Rough figures, taken from calculations and perturbed at random

Compound	Symmetry	System	Theory	Remark	Result
rhombohedral perovskite LaAlO3	-	single N atom replacing O as a nearest neighbour of one N atom in place of a host O atom	approximate HSE06	-	energy of the +3/+2 transition above the valence band top 2.06 eV
InGaZnO4	P2/m	vacant Ga site next to an O vacancy, an ordered alloy	approximate HSE06	v_Ga can rearrange into a lower defect	charge-conserving binding energy for v_Ga(-3) + v_O(+2) → v_Ga–v_O(-1) 3.06 eV
hexagonal GaN	-	nearest-neighbour configuration of P substituting for N and Fe substituting for Ga	approximate HSE06	-	binding energy (positive if they attract) (Fermi level at the conduction band's bottom) 0.27 eV
wurtzite AlN	P63mc	B at an Al site next to Mg on the Al site	approximate HSE06	-	complex binding energy for total charge 0 0.68 eV